1. (10-14) Y8C3NSe3 surface [R-3m]: an ML model of the study of adsorption in HSE06 (starting from r2SCAN's structures) adsorption energy of N by HSE06 -2.20 eV